Estimated by a model fitted to DFT

Calculations on a complex of interstitial Cu and interstitial Fe in corundum (Al2O3) with ML-HSE06 (remark: shallow levels aren't counted) yield a E(+1/-1) − E_VBM of 7.06 eV. Calculations on the N monovacancy and a vacancy left by a missing N atom on neighbouring sites in wurtzite AlN with estimated HSE06 yield a complex binding energy, v_N(-1) + v_N(-1) → v_N–v_N(-2) of 0.97 eV. With estimated HSE06, we obtain for Si on In's site next to Ti on In's site in bixbyite In2O3 [Ia-3] a binding energy (positive if they attract) (between neutral defects) of -0.03 eV. Calculations on Nb at a site normally held by Ga as a nearest neighbour of substitutional Nb on the Ga site in zinc-blende GaAs with ML-predicted HSE06 yield a fixed-charge binding energy for Nb_Ga(0) + Nb_Ga(+1) → Nb_Ga–Nb_Ga(+1) of 0.34 eV. Calculations on a nearest-neighbor pair of Se in place of one O atom and Ba on the Hf site in monoclinic HfO2 [P21/c] with surrogate HSE06 (remark: shallow levels aren't counted) yield a thermodynamic charge transition level (0/-2) from the valence band of 2.6 eV. With surrogate HSE06, we obtain for the As_Mo-Ba_Mo complex in bulk 2H-MoS2 a binding energy (positive if they attract) (As_Mo(-1) + Ba_Mo(-1) → As_Mo–Ba_Mo(-2)) of 0.68 eV. With ML-predicted r2SCAN, we obtain for Cr_i with charge +2 in BN (hexagonal) a migration enthalpy of 0.45 eV. Calculations on a complex of Mg substituting for Si and an extra, interstitial N atom in diamond cubic Si [Fd-3m] with ML-estimated HSE06 yield an energy gain upon Mg_Si(-1) + N_i(+1) → Mg_Si–N_i(0) of 1.85 eV. Calculations on the Zr-on-W substitution paired with one Te atom in place of a host Se atom at nearest-neighbour distance in bulk 2H-WSe2 with ML-HSE06 (remark: shallow levels aren't counted) yield a transition level above valence band (0/-1) of 0.23 eV. With surrogate HSE06, we obtain for Mo on Ga's site next to interstitial Be in hexagonal GaN a pair binding energy at total charge +1 of 1.03 eV. With ML-estimated HSE06, we obtain for one C atom in an interstitial position next to a single Na interstitial in wurtzite BeO [P63mc] a binding energy of the +3 complex of -1.07 eV. With ML-estimated r2SCAN, we obtain for the I interstitial [0] in SiC [F-43m] (3C) a rate-limiting migration barrier of 1.41 eV. Calculations on interstitial Sb, q = +1 in WS2 (bulk 2H) with ML-predicted r2SCAN yield a diffusion barrier of 1.14 eV. With ML-predicted HSE06, we obtain for a vacancy of O next to interstitial Cr in hexagonal La2O3 (remark: shallow levels aren't counted) a ε(+2/+1) − E_V of 3.6 eV. Calculations on the nearest-neighbour pair of the Fe-on-Ge substitution and Ni at an interstitial site in alpha-quartz GeO2 with ML-predicted HSE06 yield an association energy for Fe_Ge(0) + Ni_i(0) → Fe_Ge–Ni_i(0) of 1.23 eV. Calculations on tin on the boron site paired with interstitial fluorine in c-BAs with ML-HSE06 yield a binding energy (positive if they attract) (Fermi level at mid-gap) of 0.78 eV.